Approximate values: calculated results with some random noise added.

In the approximate r2SCAN+rVV10 description of a rhombohedral KErTe$_2$ (11$\bar{2}$0)/monoclinic Cu$_2$SnS$_3$ (010) stack, the work of separation is about 0.48 J m-2.
For the work of separation for a hexagonal Nb$_5$N$_6$ (0001)/cubic YbIn (111) stack, the approximate r2SCAN+rVV10 value is 2.44 J m-2.
Within approximate r2SCAN+rVV10, the work of separation for V(110) on La2O3(0001) (A-type sesquioxide structure) (remark: this method failed a lab check: a work of adhesion's change between two substrates) comes to about 1.9 J m-2.
As for a cubic YSb (100)/tetragonal IrO$_2$ (110) stack, the work of separation with approximate r2SCAN+rVV10 comes out at about 2.04 J m-2.
Modelling a cubic Nb$_3$Au (111)/hexagonal Ti$_5$Si$_3$ (0001) stack with approximate r2SCAN+rVV10, one finds that the work of separation is 4.3 J m-2.
As for P42/mnm SnO2(100) on F-43m YPtSb(110), the work of separation with approximate r2SCAN+rVV10 comes out at about 1.9 J m-2.
The approximate r2SCAN+rVV10 result for the work of separation of a SiO$_2$ (001) (I$\bar{4}$2d)/cubic BaTe (100) stack is 1.7 J m-2.
